Surrogate-model predictions

According to estimated r2SCAN+rVV10, CsF (100) deposited on Mg₃NF₃ (100) has a work of separation of 1.4 J/m². At the estimated r2SCAN+rVV10 level, tetragonal HfO₂ (100) deposited on BaAgSb (101̄0) shows a work of separation of 0.9 J/m². According to estimated r2SCAN+rVV10, Fm-3m Al(100) on P-4m2 Si3Ge(110) [diamond structure (100)] (remark: this method failed a lab check: work of separation) has a work of separation of 1.9 J/m². At the estimated r2SCAN+rVV10 level, Ti₂GaC (0001) deposited on IrO₂ (101) shows a work of separation of 6.4 J/m². At the estimated r2SCAN+rVV10 level, P6/mmm NbAu2(10-10) on Fm-3m Ir2P(110) shows a work of separation of 4.4 J/m². According to estimated r2SCAN+rVV10, P4/nmm LaCuOSe(100) on F-43m CdSe(110) has a work of separation of 0.6 J/m². At the estimated r2SCAN+rVV10 level, CuAu (101) deposited on Ni₃Sn₄ (001) shows a work of separation of 2.1 J/m². According to estimated r2SCAN+rVV10, NiSi (011) deposited on Hf₃Te₂ (001) has a work of separation of 0.7 J/m². At the estimated r2SCAN+rVV10 level, RbLuS₂ (101̄1) deposited on As₂Te₃ (001) shows a work of separation of 0.4 J/m². At the estimated r2SCAN+rVV10 level, NaScO₂ (101̄4) deposited on TaRuSb (110) shows a work of separation of 1 J/m². According to estimated r2SCAN+rVV10, a Pb (001) coating on Ti-ended 211 MAX-type Ti₂SC (0001) (remark: this method has passed no lab check, and failed one on pairs that react) has a work of separation of 2.5 J/m². At the estimated r2SCAN+rVV10 level, ScVO₄ (110) deposited on YPO₄ (110) shows a work of separation of 1.5 J/m². According to estimated r2SCAN+rVV10, YH₂ (111) deposited on ZrC (100) has a work of separation of 2 J/m². At the estimated r2SCAN+rVV10 level, Sr (0001) deposited on CuAl (001) shows a work of separation of 2.2 J/m². At the estimated r2SCAN+rVV10 level, Ta₅B₆ (010) deposited on Zr₃AlN (010) shows a work of separation of 5.2 J/m². According to estimated r2SCAN+rVV10, Ti₂AlN (0001) deposited on Ca₂Pt₃O₈ (0001) (remark: this method failed a lab check: work of separation) has a work of separation of 6.4 J/m². At the estimated r2SCAN+rVV10 level, ZrSiSe (001) deposited on Si₂CN₄ (100) (remark: this method failed a lab check: work of separation) shows a work of separation of 0.3 J/m². According to estimated r2SCAN+rVV10, I-42d CdSnP2(100) on Pa-3 PtP2(100) has a work of separation of 1.4 J/m². At the estimated r2SCAN+rVV10 level, ZrTe₃ (001) deposited on PdHg (110) shows a work of separation of 0.9 J/m². According to estimated r2SCAN+rVV10, Zn (0001) deposited on GeSe (001) (remark: this method failed a lab check: work of separation) has a work of separation of 0.5 J/m². At the estimated r2SCAN+rVV10 level, Nb₅Te₄ (110) deposited on PrHg (110) shows a work of separation of 1.1 J/m². According to estimated r2SCAN+rVV10, a Sr (111) coating on MnP-type IrSi (011) (remark: this method has passed no lab check, and failed one on pairs that react) has a work of separation of 2.4 J/m². According to estimated r2SCAN+rVV10, PdTe (0001) deposited on TiIr₃ (111) has a work of separation of 2.9 J/m². According to estimated r2SCAN+rVV10, monoclinic HfZrO₄ (102̄) [ferroelectric hafnia (210)] deposited on ScAlN₂ (100) [wurtzite (11-20)] has a work of separation of 2 J/m².